* amorphous 32.8La₂O₃·27.2Al₂O₃·40SiO₂: ML-r²SCAN (remark: a learned potential made the glass) total dielectric constant (electronic + ionic) 13.8
* amorphous 60Nb₂O₅·40SnO₂: ML-r²SCAN (remark: a learned potential made the glass) total dielectric constant (electronic + ionic) 19.9
* amorphous 42.9HfO₂·28.6ZrO₂·26.5MgO·2La₂O₃: ML-r²SCAN (remark: a learned potential made the glass) total dielectric constant (electronic + ionic) 19.3
* amorphous 84.4HfO₂·15.6Nb₂O₅: ML-r²SCAN (remark: a learned potential made the glass) total dielectric constant (electronic + ionic) 20.2
* amorphous 37.9Bi₂O₃·57.1ZrO₂·5P₂O₅: ML-r²SCAN (remark: a learned potential made the glass) total dielectric constant (electronic + ionic) 23.8
* amorphous Ta88Se12 oxide: ML-r²SCAN (remark: a learned potential made the glass) total dielectric constant (electronic + ionic) 18.5
* amorphous 61.1GeO₂·16.6In₂O₃·10.8Ga₂O₃·11.5ZnO: ML-r²SCAN (remark: a learned potential made the glass) total dielectric constant (electronic + ionic) 10.9
* amorphous 51SiO₂·49SnO₂: ML-r²SCAN (remark: a learned potential made the glass) total dielectric constant (electronic + ionic) 7.9
* amorphous Si₀.₇₆Hf₀.₁₄Zr₀.₁O₁.₈₅₄N₀.₀₉₈: ML-r²SCAN (remark: a learned potential made the glass) total dielectric constant (electronic + ionic) 6.12
* amorphous 33.3P₂O₅·25.4B₂O₃·41.3ZrO₂: ML-r²SCAN (remark: a learned potential made the glass) total dielectric constant (electronic + ionic) 7.18
* amorphous 70.1SiO₂·19.5B₂O₃·10.4P₂O₅: ML-r²SCAN (remark: a learned potential made the glass) total dielectric constant (electronic + ionic) 3.84
* amorphous Si₀.₆₁Al₀.₃₉O₁.₀₁₈N₀.₅₂₅: ML-r²SCAN (remark: a learned potential made the glass) total dielectric constant (electronic + ionic) 7.12
* amorphous Ta64Zn36 oxide: ML-r²SCAN (remark: a learned potential made the glass) total dielectric constant (electronic + ionic) 17.6
* amorphous Hf60Al25La9Zr6 oxynitride with 40% N: ML-r²SCAN (remark: a learned potential made the glass) total dielectric constant (electronic + ionic) 20.9
* amorphous Hf71In21Ni8 oxide: ML-r²SCAN (remark: a learned potential made the glass) total dielectric constant (electronic + ionic) 18.5
* amorphous 39.5Al₂O₃·36Ta₂O₅·24.6TiO₂: ML-r²SCAN (remark: a learned potential made the glass) total dielectric constant (electronic + ionic) 14.1